Estimates, from a fitted model

Li0.85Cs0.15InO2 (lithium cesium indium oxide) shows an ML-estimated thermal conductivity of around 8.8 W m⁻¹ K⁻¹.
Sr4NiP (strontium nickel phosphide) datasheet
ML-estimated thermal conductivity (typ.): 1.73 W/mK